compound & space group & case & functional & remark & result \\
\hline
a-Al$_2$O$_3$–GeO$_2$–ZrO$_2$ (41.8 mol% Al$_2$O$_3$, 41.1 mol% GeO$_2$, 17 mol% ZrO$_2$) & - & - & ML-r2SCAN with HSE06's shift & a learned potential made the glass; this method failed a lab check & predicted Tauc-plot optical bandgap 5.1 eV \\
Ba$_2$LiZnNiGePt$_6$ & #1 & - & ML-r2SCAN & - & ħω_p 2.3 eV \\
SnYP$_2$ & #155 & - & ML-r2SCAN & - & electron-phonon resistivity at 300 K 38 μΩ-cm \\
Sc$_2$La$_3$SrTe$_6$ & #12 & - & ML-r2SCAN+rVV10 & - & predicted bandgap energy 0.0 eV \\
Al$_2$Ba$_3$Si$_4$ & #12 & - & ML-r2SCAN & - & K$_0$ 51 GPa \\
Gd2(GeN2)NBr & Cmmm & (201) surface & ML-r2SCAN & - & E$_{vac}$ − E$_{VBM}$ 4.5 eV \\
Au & Fm-3m & dilute Sc solute & ML-r2SCAN & - & dissolution energy from the elemental solute -2.5 eV \\
Hf$_3$CeO$_8$ & #1 & La$_{\mathrm{Ce}}$ & an ML model of the study of a defect (r2SCAN, against HSE06's band edges, with one trapped carrier's self-interaction removed) & further charges may be stable & ΔH$_f$ of the defect at E$_F$ = E$_{VBM}$ + E$_g$/2 in its most favorable growth limit 0.5 eV \\
Hg$_4$CaSr$_7$As$_8$ & #36 & - & ML-r2SCAN+rVV10 & - & m$_e$* 0.11 mₑ \\
Cd$_4$CaO$_5$ & #187 & - & ML-r2SCAN & - & K$_0$ 123 GPa \\
CrNO$_3$ & #2 & - & ML-r2SCAN+U & - & ΔE$_f$ -1.3 eV per atom \\
interface between Rh$_3$Te$_2$ and 3C-SiC(001) & - & - & ML-r2SCAN with HSE06 band edges & this method failed a lab check & Schottky barrier Φ$_n$ 0.7 eV \\
CoYCsSe$_3$ & #2 & 300 K & ML-r2SCAN+rVV10 & - & κ$_L$ (isotopically pure) 1.4 W/m·K \\
Sn$_2$HgCuP$_4$ (100) surface & #121 & - & ML-r2SCAN+rVV10 & - & γ$_{surf}$ 0.8 J m-2 \\
tetragonal MnO$_2$(110)/cubic TiRu(100) & - & - & ML-r2SCAN+rVV10 & this method failed a lab check & work of interfacial separation 5.0 J m-2 \\
Zr$_{67}$Ti$_9$As$_{12}$P$_{12}$ metallic glass (at.%) & - & - & ML-r2SCAN with HSE06's shift & a learned potential made the glass; this method failed a lab check & predicted Tauc-plot optical bandgap 2.9 eV \\
a-HfO$_2$–Sc$_2$O$_3$ (93.6 mol% HfO$_2$, 6.4 mol% Sc$_2$O$_3$) & - & - & ML-r2SCAN+rVV10 & a learned potential made the glass & volumetric mass density 9.0 g cm⁻³ \\
amorphous La70Ti30 oxide & - & - & ML-r2SCAN+rVV10 & a learned potential made the glass & volumetric mass density 5.7 g cm⁻³ \\
interface of Ge with In$_{0.0625}$Al$_{0.625}$Ga$_{0.3125}$As$_{0.9375}$Sb$_{0.0625}$, pseudomorphic on Si$_{0.03125}$Ge$_{0.96875}$(110) & - & - & ML-HSE06 + SOC & this method failed a lab check & CBM of the second layer relative to the first layer 0.2 eV \\
interface of In$_x$Ga$_{1-x}$As (x = 0.25) with Zn$_x$Mg$_{1-x}$Se (x = 0.9375), pseudomorphic on In$_{0.125}$Al$_{0.0625}$Ga$_{0.8125}$As(001) & - & - & ML-HSE06 + SOC & this method failed a lab check & CBM of the second layer relative to the first layer 0.4 eV \\
In15GaN16 & P-42m & - & ML-r2SCAN & - & K$_0$ 140 GPa \\
Ca0.5Pb0.5Zr0.5Sn0.5O3/AgNbO3 on BaTiO3(001) & - & - & an ML model of a dielectric-dependent hybrid + SOC & this method failed a lab check & CBM of the second layer relative to the first layer -2.4 eV \\
NaZnSnSb & P21 & - & ML-r2SCANh & without LO-TO splitting & highest Γ-point phonon frequency 205 cm⁻¹ \\
Th$_3$LuN$_2$ & #194 & - & ML-r2SCAN & - & K$_0$ 91 GPa \\
Sn$_4$Au$_3$IrSr$_2$ & #115 & - & ML-r2SCAN & - & ΔE$_f$ -0.5 eV per atom \\
SrHfAs2 & R-3m & - & ML-r2SCAN+rVV10 & - & ΔE$_f$ -1.3 eV per atom \\
ErRbO$_2$ & #29 & O$_{\mathrm{i}}$, at the allowed chemical potentials that minimize its formation energy & ML-r2SCAN with HSE06 band edges & further charges may be stable & ΔH$_f$ (E$_F$ = E$_{VBM}$ + E$_g$/2) 1.2 eV \\
Tl$_9$Sc$_3$Ge$_2$Se$_{20}$ & #31 & - & ML-r2SCAN & - & ε$_{elec}$ from r2SCAN 9 \\
rhombohedral NaYS$_2$(0001)/hexagonal ZnO(10$\bar{1}$0) heterointerface & - & - & ML-r2SCAN+rVV10 with HSE06 band edges & - & VBM of the film relative to the substrate 0.8 eV \\
interface between YAg and CdSe(10$\bar{1}$0) & - & - & ML-r2SCAN with HSE06 band edges & this method failed a lab check & Schottky barrier Φ$_n$ -0.4 eV \\
Zr$_3$Hf$_3$SrP$_4$ & #2 & - & ML-r2SCAN & - & G-modulus 64 GPa \\
LaPt2 on H-terminated diamond(110) & - & - & ML-r2SCAN & - & specific interfacial energy 0.2 J m-2 \\